A fitted model's guesses for known or invented materials (not simulated directly)

Formula & Theory & Remark & Hole barrier from the first layer into the second [eV] \\
\hline
Ba0.5Sr0.5Zr0.25Hf0.75O3/KTaO3 on SrHfO3(001) & an ML model of a dielectric-dependent hybrid with spin–orbit coupling & this method failed a lab check & -0.48 \\
β-(Al$_{0.75}$Ga$_{0.25}$)$_{2}$O$_{3}$/β-(In$_{0.375}$Ga$_{0.625}$)$_{2}$O$_{3}$, pseudomorphic on β-In$_{0.5}$Ga$_{1.5}$O$_{3}$(001) & an ML model of a dielectric-dependent hybrid with spin–orbit coupling & this method failed a lab check & -0.40 \\
BaTiO3/LaScO3 on SrTiO3(001) & an ML model of a dielectric-dependent hybrid with spin–orbit coupling & this method failed a lab check & 0.22 \\
β-Al1.25Ga0.75O3/β-In0.25Ga1.75O3 on β-Al0.5Ga1.5O3(001) & an ML model of a dielectric-dependent hybrid with spin–orbit coupling & this method failed a lab check & -0.24 \\
Ba$_{0.5}$Ca$_{0.5}$TiO$_{3}$/SrHf$_{0.5}$Sn$_{0.5}$O$_{3}$, pseudomorphic on KTaO$_{3}$(001) & an ML model of a dielectric-dependent hybrid with spin–orbit coupling & this method failed a lab check & 0.94 \\
KNbO3/Na0.5Ag0.5TaO3 on Sr0.5Pb0.5TiO3(001) & an ML model of a dielectric-dependent hybrid with spin–orbit coupling & this method failed a lab check & -0.44 \\
NaNbO$_{3}$/AgTaO$_{3}$, pseudomorphic on BiInO$_{3}$(001) & an ML model of a dielectric-dependent hybrid with spin–orbit coupling & this method failed a lab check & -0.21 \\
β-Al$_{0.75}$In$_{0.5}$Ga$_{0.75}$O$_{3}$/β-Al$_{0.25}$In$_{0.25}$Ga$_{1.5}$O$_{3}$, pseudomorphic on β-In$_{0.5}$Ga$_{1.5}$O$_{3}$(001) & an ML model of a dielectric-dependent hybrid with spin–orbit coupling & this method failed a lab check & -0.01 \\
KSbO$_{3}$/PbSnO$_{3}$, pseudomorphic on BaSn$_{0.5}$Ti$_{0.5}$O$_{3}$(001) & an ML model of a dielectric-dependent hybrid with spin–orbit coupling & this method failed a lab check & -0.71 \\
AgTaO$_{3}$/BiInO$_{3}$, pseudomorphic on SrTiO$_{3}$(001) & an ML model of a dielectric-dependent hybrid with spin–orbit coupling & this method failed a lab check & -0.20 \\
PbZrO$_{3}$/KNbO$_{3}$, pseudomorphic on LaScO$_{3}$(001) & an ML model of a dielectric-dependent hybrid with spin–orbit coupling & this method failed a lab check & 0.65 \\
Na$_{0.5}$Ag$_{0.5}$Ta$_{0.5}$Nb$_{0.5}$O$_{3}$/CaSn$_{0.25}$Ti$_{0.75}$O$_{3}$, pseudomorphic on NdGaO$_{3}$(001) & an ML model of a dielectric-dependent hybrid with spin–orbit coupling & this method failed a lab check & 0.94 \\
KTaO3/BiLuO3 on BaSnO3(001) & an ML model of a dielectric-dependent hybrid with spin–orbit coupling & this method failed a lab check & -0.78 \\
Ba$_{0.5}$Sr$_{0.5}$TiO$_{3}$/NaSbO$_{3}$, pseudomorphic on BiScO$_{3}$(001) & an ML model of a dielectric-dependent hybrid with spin–orbit coupling & this method failed a lab check & 0.84 \\
Ba$_{0.5}$Sr$_{0.5}$HfO$_{3}$/BiLuO$_{3}$, pseudomorphic on BaZrO$_{3}$(001) & an ML model of a dielectric-dependent hybrid with spin–orbit coupling & this method failed a lab check & -1.18 \\
Ba0.5Pb0.5TiO3/YInO3 on LaScO3(001) & an ML model of a dielectric-dependent hybrid with spin–orbit coupling & this method failed a lab check & 0.70 \\
β-Al$_{0.75}$In$_{0.5}$Ga$_{0.75}$O$_{3}$/β-(In$_{0.25}$Ga$_{0.75}$)$_{2}$O$_{3}$, pseudomorphic on β-Ga$_{2}$O$_{3}$(010) & an ML model of a dielectric-dependent hybrid with spin–orbit coupling & this method failed a lab check & 0.01 \\
PbZrO3/YIn0.5Lu0.5O3 on Ba0.5Sr0.5TiO3(001) & an ML model of a dielectric-dependent hybrid with spin–orbit coupling & this method failed a lab check & 0.52 \\
NaSbO$_{3}$/YScO$_{3}$, pseudomorphic on SrTiO$_{3}$(001) & an ML model of a dielectric-dependent hybrid with spin–orbit coupling & this method failed a lab check & -0.89 \\
BaZrO$_{3}$/Ba$_{0.5}$Pb$_{0.5}$HfO$_{3}$, pseudomorphic on Sr$_{0.5}$Pb$_{0.5}$Zr$_{0.25}$Hf$_{0.75}$O$_{3}$(001) & an ML model of a dielectric-dependent hybrid with spin–orbit coupling & this method failed a lab check & -0.81 \\
AgNbO$_{3}$/PbGeO$_{3}$, pseudomorphic on LSAT(001) & an ML model of a dielectric-dependent hybrid with spin–orbit coupling & this method failed a lab check & 0.15 \\
PbTiO$_{3}$/Ba$_{0.5}$Ca$_{0.5}$TiO$_{3}$, pseudomorphic on BaTiO$_{3}$(001) & an ML model of a dielectric-dependent hybrid with spin–orbit coupling & this method failed a lab check & 0.95 \\
β-AlIn$_{0.5}$Ga$_{0.5}$O$_{3}$/β-Al$_{0.5}$In$_{0.5}$GaO$_{3}$, pseudomorphic on β-Al$_{1.25}$Ga$_{0.75}$O$_{3}$($\bar{2}$01) & an ML model of a dielectric-dependent hybrid with spin–orbit coupling & this method failed a lab check & -0.19 \\
SrGeO$_{3}$/BiSc$_{0.5}$Lu$_{0.5}$O$_{3}$, pseudomorphic on SrTiO$_{3}$(001) & an ML model of a dielectric-dependent hybrid with spin–orbit coupling & this method failed a lab check & -1.06 \\